Task: estimate the ML-r2SCAN with HSE06 band edges result for a selenium-for-sulfur substitution in BiIrS (P213, cubic) (under the most favorable growth conditions for the defect) (remark: further charges may be stable).
Answer: defect formation energy E^f for a mid-gap Fermi level 0.11 eV

Q: What does ML-r2SCAN with HSE06 band edges give for a ruthenium-for-zinc substitution in columbite-type ZnV2O6 (under the most favorable growth conditions for the defect) (remark: further charges may be stable)?
A: The defect formation energy E^f for a mid-gap Fermi level is -0.54 eV.

Q: What does ML-r2SCAN with HSE06 band edges give for S on N's site in Ca4SiN4 (P21/c) (in the growth that favours it most) (remark: further charges may be stable)?
A: The defect formation energy E^f for a mid-gap Fermi level is 1.07 eV.

Q: What does ML-r2SCAN with HSE06 band edges give for Bi vacancy in Bi2AgSbO6 (P21/c) (in the growth that favours it most) (remark: further charges may be stable)?
A: The defect formation energy E^f for a mid-gap Fermi level is 0.49 eV.

Q: What does ML-r2SCAN with HSE06 band edges give for a bromine-for-oxygen substitution in CuInO2 (R-3m, rhombohedral) (under the most favorable growth conditions for the defect) (remark: further charges may be stable)?
A: The defect formation energy E^f for a mid-gap Fermi level is 2.59 eV.

Q: What does ML-r2SCAN with HSE06 band edges give for a calcium-for-strontium substitution in Sr2Bi2O2Se3 (C2/m, monoclinic) (under the most favorable growth conditions for the defect) (remark: further charges may be stable)?
A: The defect formation energy E^f for a mid-gap Fermi level is 0.19 eV.

Q: What does ML-r2SCAN with HSE06 band edges give for a vacancy on the oxygen sublattice in Cs2In4O7 (P-31m, trigonal) (under the most favorable growth conditions for the defect) (remark: further charges may be stable)?
A: The defect formation energy E^f for a mid-gap Fermi level is -0.76 eV.

Task: estimate the ML-r2SCAN+rVV10 with HSE06 band edges result for a vacancy on the indium sublattice in InS (P63mc, hexagonal) (under the most favorable growth conditions for the defect) (remark: further charges may be stable).
Answer: defect formation energy E^f for a mid-gap Fermi level 2.20 eV

Q: What does ML-r2SCAN with HSE06 band edges give for Mg on Al's site in RuAl2 (Fddd) (in the growth that favours it most) (remark: further charges may be stable)?
A: The defect formation energy E^f for a mid-gap Fermi level is 0.09 eV.

Q: What does ML-r2SCAN with HSE06 band edges give for Li on Zn's site in CuZnGaSe3 (Cm) (in the growth that favours it most) (remark: further charges may be stable)?
A: The defect formation energy E^f for a mid-gap Fermi level is -0.06 eV.

Task: estimate the ML-r2SCAN with HSE06 band edges result for an oxygen-for-arsenic substitution in ZnSnAsP (I212121, orthorhombic) (under the most favorable growth conditions for the defect) (remark: further charges may be stable).
Answer: defect formation energy E^f for a mid-gap Fermi level 1.92 eV

Task: estimate the ML-r2SCAN with HSE06 band edges result for an aluminum-for-germanium substitution in Pb3GeO5 (P21, monoclinic) (under the most favorable growth conditions for the defect) (remark: further charges may be stable).
Answer: defect formation energy E^f for a mid-gap Fermi level 0.14 eV